Properties predicted by machine learning for possibly hypothetical materials (not simulated directly):

ML-GW (G0W0 from r2SCAN) run on Ba4Ac2TaSbO12 [Pmn21, No. 31] finished: predicted direct gap Eg,dir with spin-orbit coupling included = 5.53 eV
ML-r2SCAN+rVV10 run on Rb2ThBr2Cl4 [C2/m, No. 12] finished: predicted direct gap Eg,dir with spin-orbit coupling included = 4.83 eV
ML-HSE06 run on Ca2GdBiI4 [P63/mmc, No. 194] finished: predicted direct gap Eg,dir with spin-orbit coupling included = 1.00 eV
ML-GW (G0W0 from r2SCAN) run on sodium metaphosphate [P213, No. 198] finished: predicted direct gap Eg,dir with spin-orbit coupling included = 9.07 eV
ML-r2SCAN+rVV10 run on Li2SrCl4 [Cmmm, No. 65] finished: predicted direct gap Eg,dir with spin-orbit coupling included = 5.89 eV
ML-HSE06 run on Ge2MoS7 [C2/m, No. 12] finished: predicted direct gap Eg,dir with spin-orbit coupling included = 1.55 eV
ML-HSE06 run on Rb2La2MnB6H29 [Cmmm] finished: predicted direct gap Eg,dir with spin-orbit coupling included = 4.04 eV
ML-r2SCAN run on Y2MgO4 [Fd-3m, No. 227] finished: predicted direct gap Eg,dir with spin-orbit coupling included = 4.48 eV
ML-HSE06 run on K2Mn3Po4 [Ibam] finished: predicted direct gap Eg,dir with spin-orbit coupling included = 1.58 eV
ML-HSE06 run on RbSb2Cl7 [P-1] finished: predicted direct gap Eg,dir with spin-orbit coupling included = 4.24 eV
ML-r2SCAN+rVV10 run on K3Sb2Br9 [C2/m, No. 12] finished: predicted direct gap Eg,dir with spin-orbit coupling included = 2.21 eV
ML-r2SCAN+rVV10 run on AgGaP2S6 [P21, No. 4] finished: predicted direct gap Eg,dir with spin-orbit coupling included = 2.07 eV